Surrogate-model predictions

We ran estimated r2SCAN+rVV10 on TaAs₂(20-1) on an YGe(111) substrate and found that its work of separation is 2.17 J/m².